A fitted model's guesses for known or invented materials (not simulated directly):

With ML-r2SCAN, quasi-harmonic to first order, we obtain for La5InN4 in P63/mmc, hexagonal an average linear CTE at 300 K (r2SCAN) of 11 ×10⁻⁶ K⁻¹.

Calculations on LaRu2Ga2B in P4/mmm, tetragonal with ML-r2SCAN yield an orientation-averaged linear expansion coefficient α(300 K) of 8 ×10⁻⁶ K⁻¹.

With ML-r2SCAN, we obtain for Sr6CaSi(BO3)6 in R-3, rhombohedral an orientation-averaged linear expansion coefficient α(300 K) of 11 ×10⁻⁶ K⁻¹.

With ML-r2SCAN, quasi-harmonic to first order, we obtain for Zr2Sc4Ti5NbZn2 in I4/mmm an average linear CTE at 300 K (r2SCAN) of 9 ×10⁻⁶ K⁻¹.

With ML-r2SCAN, quasi-harmonic to first order, we obtain for chalcopyrite MgSiSb2 an average linear CTE at 300 K (r2SCAN) of 5 ×10⁻⁶ K⁻¹.

With ML-r2SCAN, quasi-harmonic to first order, we obtain for Zr3N in Pmmn an average linear CTE at 300 K (r2SCAN) of 6 ×10⁻⁶ K⁻¹.

With ML-r2SCAN, we obtain for Y5Ge3 in P63/mcm, hexagonal an orientation-averaged linear expansion coefficient α(300 K) of 10 ×10⁻⁶ K⁻¹.

Calculations on Zn4Te3Se in P-43m, cubic with ML-r2SCAN+rVV10 yield an orientation-averaged linear expansion coefficient α(300 K) of 8 ×10⁻⁶ K⁻¹.